Machine-learning estimates for materials that may not exist (not first-principles results):

CaTi3O(010) surface (Cmcm, no. 63) | ML-r²SCAN | specific surface energy 0.9 J m-2
yttrium dicarbide/cadmium telluride (110) interface | ML-r2SCAN with HSE06 band edges (remark: this method failed a lab check) | φ_Bn -0.1 eV